Estimates, from a fitted model

Columns: ML-estimated melting point [K]; ML-estimated thermal conductivity [W/(cm K)]
LiSGeN: 1292 0.11
NCl3: 192 0.016
ZrTeO5: 1707 0.073
FeSi2W2 (Immm): 2141 0.09
SmMn2Br7: 834 0.0071
HSeTl (P4/nmm, no. 129): 531 0.008
Nd3YO6: 2462 0.040
Cs2MnCl6: 716 0.0073
GdInS3: 1440 0.011
Ba2GaTaO6: 2162 0.041
SrGa2Br8: 560 0.0050
Bi4Pb2S9Zn: 1049 0.0062
ordered Ba0.5Sr0.5H2 (Cmc21, no. 36): 1138 0.025
Cs2NiO2: 1043 0.013
CaP: 1697 0.040
Eu2Zn: 866 0.067
Ho26In9Os8: 1503 0.014
TmMg2 (P63/mmc): 1166 0.20
BaIn2: 1182 0.027
CsRbP2S6: 752 0.009
Lu2Pb: 1871 0.12
Al0.24Br0.76: 367 0.012
Ag2Sn(AsS3)2: 760 0.0054
Rb3PrBr6: 975 0.0059
CeCo3Ni3Pd12: 1478 0.36
K3LaBr6: 895 0.0071
Cs2Rb4HgIr2Cl16: 694 0.0054
K3FeF6: 1063 0.021
TeGaSi: 1073 0.11
Ca26Ni8In9: 960 0.10
CePt3: 1938 0.051
PtCoSn (P-62m): 1319 0.13